Rough figures, taken from calculations and perturbed at random

m-HfO2, Sc on Hf's site next to interstitial F by approximate HSE06 (remark: Sc_Hf–F_i(0) can rearrange into a lower defect; the host may rearrange around Sc_Hf–F_i(0); Sc_Hf–F_i can rearrange into a lower defect; the host may rearrange around F_i(0); F_i can rearrange into a lower defect) -> binding energy (positive if they attract) (Sc_Hf(0) + F_i(0) → Sc_Hf–F_i(0)) 0.67 eV
α-quartz SiO2, C on O's site next to S on O's site by approximate HSE06 (remark: C_O–S_O(+3) may not be converged; the host may rearrange around C_O–S_O(+2)) -> transition level above valence band (+3/+2) 0.14 eV
ZnO (P63mc), Pt on interstitial sites [+1], wurtzite, unpaired electrons: 1 by approximate HSE06 -> migration energy (within the (0 0 1) plane) 0.74 eV
C (Fd-3m), Al on C's site next to Mg on C's site by approximate HSE06 -> reaction energy gain for Al_C(-1) + Mg_C(0) → Al_C–Mg_C(-1) 3.62 eV
4H-SiC, S on C's site next to a vacancy of C by approximate HSE06 -> binding energy of the pair in charge state +3 -0.42 eV
β-Si3N4, nearest-neighbour configuration of one P atom in place of a host Si atom and substitutional Hf on the Si site by approximate HSE06 -> binding energy when E_F lies at the valence band's top -0.08 eV
bulk 2H-WSe2, Re atom occupying a W site next to a missing W atom by approximate HSE06 (remark: at or just beyond a band edge in HSE06) -> +1/0 ionization level above the VBM 0.3 eV
rock-salt MgO, complex of substitutional lithium on the magnesium sublattice and substitutional scandium on the magnesium sublattice by approximate HSE06 -> binding energy (positive if they attract) (Li_Mg(-1) + Sc_Mg(+1) → Li_Mg–Sc_Mg(0)) 0.23 eV
HfZrO4 (Pc), substitutional Ta on the Hf site paired with Al occupying one Zr site at nearest-neighbour distance, an ordered alloy by approximate HSE06 (remark: some electrons of Al_Zr–Ta_Hf(-4) may be the host's own; some electrons of Al_Zr–Ta_Hf(-5) may be the host's own; Al_Zr–Ta_Hf(-5) may not be converged) -> energy of the -4/-5 transition below the conduction band bottom 0.07 eV
A-type La2O3, Hf on La's site next to a vacancy of La by approximate HSE06 -> -2/-3 level relative to the VBM 4.96 eV
alpha-Ge, substitutional B on the Ge site in the first coordination shell of interstitial O by approximate HSE06 -> binding energy associated with B_Ge(-1) + O_i(0) → B_Ge–O_i(-1) 0.63 eV
bulk hexagonal BN, carbon at a nitrogen site beside carbon in place of one nitrogen atom by approximate HSE06 -> binding energy of the -1 complex -0.12 eV